Machine-learning estimates for materials that may not exist:

* K2FeSi3O9 (P-1): ML-r2SCAN+U electron mass (along c) 5.1 m_e
* C₁₁H₁₅N₃O₃S (No. 2): ML-r2SCAN+rVV10 electron mass (along c) 5.2 m_e
* CsAgMgS₂ (No. 67): ML-r2SCAN+rVV10 electron mass (along c) 0.49 m_e
* NiMn₂V₃(AsO₄)₆ (No. 146): ML-r2SCAN+U electron mass (along c) 20.0 m_e